| Compound | Theory | Remark | Predicted Tauc gap [eV] |
|---|---|---|---|
| amorphous Si47B46Al7 oxide | ML-r2SCAN with HSE06's shift | a learned potential made the glass; this method failed a lab check | 7.92 |
| Si₀.₈₁Zn₀.₁₉O₁.₈₁ glass | ML-r2SCAN with HSE06's shift | a learned potential made the glass; this method failed a lab check | 5.26 |
| amorphous Ga92Sr4B4 oxynitride with 6% N | ML-r2SCAN with HSE06's shift | a learned potential made the glass; this method failed a lab check | 3.38 |
| amorphous Hf85Sc9La6 oxide | ML-r2SCAN with HSE06's shift | a learned potential made the glass; this method failed a lab check | 5.48 |
| Ge₂₂Se₆₆Te₁₂ glass | ML-r2SCAN with HSE06's shift | a learned potential made the glass; this method failed a lab check | 1.48 |
| La₀.₇₃Al₀.₂₁Ti₀.₀₆O₁.₅₃ glass | ML-r2SCAN with HSE06's shift | a learned potential made the glass; this method failed a lab check | 4.91 |
| Hf₀.₅₂Na₀.₁₉La₀.₁₇Sc₀.₁₂O₁.₅₇ glass | ML-r2SCAN with HSE06's shift | a learned potential made the glass; this method failed a lab check | 5.47 |
| amorphous Sb12Se74Te14 | ML-r2SCAN with HSE06's shift | a learned potential made the glass; this method failed a lab check | 1.01 |
| amorphous La26Y9Te59S6 | ML-r2SCAN with HSE06's shift | a learned potential made the glass; this method failed a lab check | 1.63 |
| amorphous Au68Bi17Si15 oxide | ML-r2SCAN with HSE06's shift | a learned potential made the glass; this method failed a lab check | 3.22 |
| Ge₃₃S₁₇Sb₂₃Te₂₇ glass | ML-r2SCAN with HSE06's shift | a learned potential made the glass; this method failed a lab check | 0.46 |
| amorphous Si45Ti39Nb16 oxide | ML-r2SCAN with HSE06's shift | a learned potential made the glass; this method failed a lab check | 4.46 |
| amorphous Sb oxide | ML-r2SCAN with HSE06's shift | a learned potential made the glass; this method failed a lab check | 2.97 |
| Ge₆₅S₃₅ glass | ML-r2SCAN with HSE06's shift | a learned potential made the glass; this method failed a lab check | 0.56 |
| Zr₀.₇₂Si₀.₁₅Ba₀.₁₃O₁.₈₇ glass | ML-r2SCAN with HSE06's shift | a learned potential made the glass; this method failed a lab check | 5.30 |
| Bi₀.₅₂Sc₀.₄₁Na₀.₀₇OxNy glass (N/(N+O) = 0.2) | ML-r2SCAN with HSE06's shift | a learned potential made the glass; this method failed a lab check | 2.78 |
| Zr₀.₃₄La₀.₂₉Ta₀.₂₁Si₀.₁₆O₁.₉₆ glass | ML-r2SCAN with HSE06's shift | a learned potential made the glass; this method failed a lab check | 5.18 |
| As₃₆Se₅₈Si₆ glass | ML-r2SCAN with HSE06's shift | a learned potential made the glass; this method failed a lab check | 1.61 |
| S₂₆Sb₁₈Se₃₄Si₂₂ glass | ML-r2SCAN with HSE06's shift | a learned potential made the glass; this method failed a lab check | 1.77 |
| Te₀.₉₅Ca₀.₀₅OxNy glass (N/(N+O) = 0.28) | ML-r2SCAN with HSE06's shift | a learned potential made the glass; this method failed a lab check | 2.91 |
| amorphous Ti57Y29Fe14 oxynitride with 30% N | ML-r2SCAN with HSE06's shift | a learned potential made the glass; this method failed a lab check | 3.31 |
| Zr₀.₅₁Mg₀.₄₉O₁.₅₁ glass | ML-r2SCAN with HSE06's shift | a learned potential made the glass; this method failed a lab check | 5.31 |
| Hf₀.₄₂Sr₀.₃₂La₀.₂₆O₁.₅₅ glass | ML-r2SCAN with HSE06's shift | a learned potential made the glass; this method failed a lab check | 5.29 |
| amorphous Hf86Y8Lu6 oxide | ML-r2SCAN with HSE06's shift | a learned potential made the glass; this method failed a lab check | 5.49 |